Estimated by a model fitted to DFT

estimated r2SCAN+rVV10 predicts that a K₂Te(110) (Fm-3m)/LaLuO₃(001) (Pnma) junction has an interface separation energy of 0.83 J/m^2.
estimated r2SCAN+rVV10 gives Fm-3m TbN(100) on R-3m Bi2Se3(0001) an interface separation energy of 0.61 J/m^2.